Estimated by a model fitted to DFT

1. alumina(0001) (R-3c) on ThCu₂P₂(0001) (P-3m1): ML-estimated r²SCAN+rVV10 work of separation 0.8 J/m²